{"compound": "amorphous Ga12Si8Se31Te49", "method": "ML-r2SCAN+D3", "remark": "a learned potential made the glass", "estimated E_g excluding tail states [eV]": 1.1}